Surrogate-model predictions

surrogate r2SCAN+rVV10 predicts that the Rh(110)/Ti5Si3(10-11) interface has a work of separation of 5.85 J/m².

surrogate r2SCAN+rVV10 gives the ScNiSb(110)/CsAuCl3(112) interface a work of separation of 1.83 J/m².

surrogate r2SCAN+rVV10 predicts that P-62m TaN(10-10) on Pm-3m TbHg(111) has a work of separation of 3.66 J/m².

surrogate r2SCAN+rVV10 predicts that the Ag(111)/Ag2BaS2(0001) interface (remark: this method failed a lab check: work of separation) has a work of separation of 1.14 J/m².

surrogate r2SCAN+rVV10 predicts that the TiSi(001)/Ir4Si5(100) interface has a work of separation of 2.93 J/m².

surrogate r2SCAN+rVV10 predicts that the LuIr2(110)/Cu2SnTe3(010) interface has a work of separation of 2.42 J/m².

surrogate r2SCAN+rVV10 gives the SrTl(111)/K2SnCl6(100) interface (remark: this method failed a lab check: work of separation) a work of separation of 1.34 J/m².

surrogate r2SCAN+rVV10 predicts that the Pd3Sn(100)/CoGe2(111) interface has a work of separation of 3.5 J/m².

surrogate r2SCAN+rVV10 predicts that Cmcm HfTe5(010) on Fm-3m Mg2Ge(111) (remark: this method failed a lab check: work of separation) has a work of separation of 0.41 J/m².

surrogate r2SCAN+rVV10 predicts that Cd(0001) on C(0001) (graphite structure) (remark: this method failed its lab check) has a work of separation of 0.36 J/m².

surrogate r2SCAN+rVV10 predicts that the Bi2GeO5(110)/AlInN2(010) [wurtzite (10-10)] interface has a work of separation of 1.94 J/m².

surrogate r2SCAN+rVV10 gives Fm-3m Yb(100) on Fm-3m RbCl(100) (remark: this method failed a lab check: work of separation) a work of separation of 0.26 J/m².

surrogate r2SCAN+rVV10 gives Be(0001) on Sc2O3(110) (bixbyite structure) (remark: this method failed a lab check: a work of adhesion's change between two substrates) a work of separation of 1.38 J/m².

surrogate r2SCAN+rVV10 predicts that the Be(10-10)/PtTe(0001) interface has a work of separation of 1.1 J/m².

surrogate r2SCAN+rVV10 gives Cccm SrGa2Te4(110) on P63mc CdBr2(0001) a work of separation of 0.18 J/m².

surrogate r2SCAN+rVV10 gives the Cu2HgSiS4(010)/ε-GaSe(0001) interface a work of separation of 0.28 J/m².

surrogate r2SCAN+rVV10 predicts that P21/m MoTe2(001) on Fm-3m HfN(100) has a work of separation of 1.48 J/m².

surrogate r2SCAN+rVV10 gives the Ti3B4(001)/YGa2(10-11) interface a work of separation of 2.4 J/m².

surrogate r2SCAN+rVV10 gives the FeBO3(0001)/SnO2(100) interface a work of separation of 0.48 J/m².

surrogate r2SCAN+rVV10 gives the Li(100)/HfSi(210) interface a work of separation of 1.58 J/m².

surrogate r2SCAN+rVV10 gives the RuO2(100)/TlSbTe2(0001) interface (remark: this method failed a lab check: work of separation) a work of separation of 0.66 J/m².

surrogate r2SCAN+rVV10 gives the CoGa(110)/cubic CdS(110) interface (remark: this method failed a lab check: work of separation) a work of separation of 1.31 J/m².

surrogate r2SCAN+rVV10 predicts that P21212 Pd7Se4(010) on Pnnm Zr2Se(100) has a work of separation of 2.27 J/m².

surrogate r2SCAN+rVV10 predicts that the BaBiO3(111)/ScNiBi(110) interface has a work of separation of 3.01 J/m².

surrogate r2SCAN+rVV10 predicts that the Co-ended CoSi(111) (FeSi structure)–Ru(0001) interface (remark: this method has passed no lab check, and failed one on pairs that react) has a work of separation of 4.25 J/m².

surrogate r2SCAN+rVV10 predicts that Pnma GeS(100) on Pn-3m Cu2O(110) has a work of separation of 1.28 J/m².

surrogate r2SCAN+rVV10 gives the YTaO4(010) (M′-fergusonite structure)–CuZn(110) interface (remark: this method failed a lab check: a work of adhesion's change between two substrates) a work of separation of 0.53 J/m².

surrogate r2SCAN+rVV10 gives the Nb3Pt(100)/MnAl(001) interface a work of separation of 4.37 J/m².

surrogate r2SCAN+rVV10 gives Fm-3m Cu(111) on Pbam Pb3O4(110) (remark: this method failed a lab check: work of separation) a work of separation of 1.12 J/m².

surrogate r2SCAN+rVV10 predicts that the A15 W(100)/NdHg(110) interface has a work of separation of 3.09 J/m².

surrogate r2SCAN+rVV10 gives I4/mmm Gd2BiO2(001) on Pa-3 PtP2(100) (remark: this method failed a lab check: work of separation) a work of separation of 2.76 J/m².

surrogate r2SCAN+rVV10 gives the Ba2HfS4(001)/BAs(100) interface a work of separation of 0.91 J/m².